Q: What does ML-r2SCAN+rVV10 with HSE06 band edges give for a film of Ga (010) on YF<sub>3</sub> (001) (β-YF3 structure)?
A: The electron barrier height is 4.2 eV.

Q: What does ML-r2SCAN+rVV10 with HSE06 band edges give for a film of Rh (001) on ZrO<sub>2</sub> (111) (baddeleyite structure)?
A: The electron barrier height is 1.9 eV.

Task: estimate the ML-r2SCAN+rVV10 with HSE06 band edges result for a film of Y (0001) on BeO (10−10) (wurtzite structure).
Answer: electron barrier height 4.2 eV

Task: estimate the ML-r2SCAN+rVV10 with HSE06 band edges result for a film of Cu<sub>3</sub>Au (111) on KTaO<sub>3</sub> (110) (cubic perovskite structure).
Answer: electron barrier height -0.3 eV

Task: estimate the ML-r2SCAN+rVV10 with HSE06 band edges result for a film of Sb (0001) on ZrO2-terminated BaZrO<sub>3</sub> (001) (cubic perovskite structure).
Answer: electron barrier height 2.7 eV

Q: What does ML-r2SCAN+rVV10 with HSE06 band edges give for a film of Mg (0001) on BaSO<sub>4</sub> (001) (baryte structure)?
A: The electron barrier height is 2.8 eV.

Task: estimate the ML-r2SCAN+rVV10 with HSE06 band edges result for a film of Os (0001) on TiO<sub>2</sub> (101) (rutile structure).
Answer: electron barrier height 0.8 eV

Q: What does ML-r2SCAN+rVV10 with HSE06 band edges give for a film of TiN (001) on HfO<sub>2</sub> (210) (polar orthorhombic hafnia structure)?
A: The electron barrier height is 1.8 eV.

Task: estimate the ML-r2SCAN+rVV10 with HSE06 band edges result for a film of Au (001) on CaO (110) (rock salt structure).
Answer: electron barrier height 2.8 eV

Q: What does ML-r2SCAN+rVV10 with HSE06 band edges give for a film of Li (110) on LaGaO<sub>3</sub> (120) (orthorhombic perovskite structure)?
A: The electron barrier height is 1.4 eV.

Task: estimate the ML-r2SCAN+rVV10 with HSE06 band edges result for a film of NiAl (110) on MgGa<sub>2</sub>O<sub>4</sub> (001) (spinel structure).
Answer: electron barrier height 1.3 eV

Q: What does ML-r2SCAN+rVV10 with HSE06 band edges give for a film of Rh (001) on K-terminated KMgF<sub>3</sub> (001) (cubic perovskite structure)?
A: The electron barrier height is 5.7 eV.

Task: estimate the ML-r2SCAN+rVV10 with HSE06 band edges result for Ga(010) on LiGaO2(010) (β-NaFeO2 structure).
Answer: electron barrier height 1.4 eV

Task: estimate the ML-r2SCAN+rVV10 with HSE06 band edges result for a film of Na (110) on TiO<sub>2</sub> (110) (brookite structure).
Answer: electron barrier height 0.2 eV

Task: estimate the ML-r2SCAN+rVV10 with HSE06 band edges result for a film of RuAl (110) on Y<sub>2</sub>Si<sub>2</sub>O<sub>7</sub> (110) (thortveitite structure).
Answer: electron barrier height 2.4 eV

Task: estimate the ML-r2SCAN+rVV10 with HSE06 band edges result for Pt(001) on LaOBr(001) (matlockite structure).
Answer: electron barrier height 2.1 eV

Q: What does ML-r2SCAN+rVV10 with HSE06 band edges give for a film of Ta (110) on In<sub>2</sub>O<sub>3</sub> (11−20) (corundum structure)?
A: The electron barrier height is -0.7 eV.

Q: What does ML-r2SCAN+rVV10 with HSE06 band edges give for Re(0001) on MgGa2O4(001) (spinel structure)?
A: The electron barrier height is 1.5 eV.

Q: What does ML-r2SCAN+rVV10 with HSE06 band edges give for CuAu(101) on Li-ended LiAlO2(101) (γ-LiAlO2 structure)?
A: The electron barrier height is 3.2 eV.

Q: What does ML-r2SCAN+rVV10 with HSE06 band edges give for a film of Ca (111) on AlF<sub>3</sub> (01−12) (rhombohedral trifluoride structure)?
A: The electron barrier height is 2.2 eV.

Task: estimate the ML-r2SCAN+rVV10 with HSE06 band edges result for a film of CuAu (101) on Y<sub>2</sub>Si<sub>2</sub>O<sub>7</sub> (110) (thortveitite structure).
Answer: electron barrier height 2.9 eV

Task: estimate the ML-r2SCAN+rVV10 with HSE06 band edges result for Nb(110) on Ca-ended CaSnO3(010) (orthorhombic perovskite structure).
Answer: electron barrier height 0.0 eV

Task: estimate the ML-r2SCAN+rVV10 with HSE06 band edges result for a film of V (110) on YPO<sub>4</sub> (100) (zircon structure).
Answer: electron barrier height 3.1 eV

Q: What does ML-r2SCAN+rVV10 with HSE06 band edges give for a film of Nb (110) on Ta<sub>3</sub>N<sub>5</sub> (110) (pseudobrookite structure)?
A: The electron barrier height is 0.3 eV.